Surrogate-model predictions

Compound	Symmetry	System	Method	Remark	Result
wurtzite GaN	P63mc	1NN complex of interstitial Cr with an extra H atom between lattice sites	estimated HSE06	shallow levels aren't counted	(+2/+1) level measured from the valence band maximum 1.64 eV
α-Al2O3	-	Fe atom at an interstitial site beside Cl on the O site	surrogate HSE06	shallow levels aren't counted	transition level above valence band (+1/-1) 7.57 eV
beta-Si3N4	-	nearest-neighbour pair of K occupying one Si site and a vacancy left by a missing Si atom	ML-estimated HSE06	shallow levels aren't counted	thermodynamic charge transition level (+2/+1) from the valence band 0.01 eV
silicon	-	complex of vanadium in an interstitial position and a zinc substitutional	ML-HSE	shallow levels aren't counted	transition level above valence band (+1/0) 0.44 eV
wurtzite AlN	P63mc	Hf_Al-Sr_Al pair	surrogate HSE06	shallow levels aren't counted	location of ε(+1/0) above the valence band edge 0.82 eV
monoclinic ZrO2	-	first-neighbour pair formed by N on the O sublattice and Ni at a site normally held by Zr	estimated HSE06	shallow levels aren't counted	ε(-1/-3) referenced to the valence band edge 2.65 eV
zinc-blende InP	F-43m	nearest-neighbour pair of an interstitial Cl atom and a vacant In site	ML-predicted HSE06	shallow levels aren't counted	ε(0/-1) above the valence band maximum 0.5 eV
cubic Y2O3	-	Lu on Y's site next to Na on Y's site	ML-HSE06	shallow levels aren't counted	0/-1 charge-state transition energy above the VBM 1.05 eV
hexagonal La2O3	P-3m1	substitutional As on the La sublattice paired with a Ga_O substitution	estimated HSE06	shallow levels aren't counted	position of the -1/-3 level above the VBM 3.88 eV
zinc-blende SiGe	-	complex of substitutional lanthanum on the silicon sublattice and a hydrogen interstitial, an ordered alloy	ML-HSE06	shallow levels aren't counted	ε(0/-1) − E_V 1.02 eV
2H-WSe2	-	one Cu atom in an interstitial position in the first coordination shell of the Cu interstitial	ML-estimated HSE06	shallow levels aren't counted	E(+2/+1) − E_VBM 0.86 eV
cubic GaAs	-	complex of substitutional C on the As sublattice and a Ga_As substitution	ML-predicted HSE06	shallow levels aren't counted	transition level above valence band (-2/-3) 1.07 eV
α-quartz SiO2	-	substitutional boron on the silicon sublattice next to a silicon vacancy	ML-estimated HSE06	shallow levels aren't counted	ε(0/-1) referenced to the valence band edge 2.63 eV
monoclinic Ga2O3	-	nearest-neighbor pair of a Ti_Ga substitution and Mo at a Ga site	surrogate HSE06	shallow levels aren't counted	thermodynamic charge transition level (+2/+1) from the valence band 2.76 eV
zircon, ZrSiO4	-	Ge atom occupying a Zr site beside F on the O site	ML-HSE06	shallow levels aren't counted	transition level above valence band (-1/-3) 6 eV
4H-SiC	-	Ba on C's site next to O on C's site	surrogate HSE06	shallow levels aren't counted	+2/+1 ionization level above the VBM 1.25 eV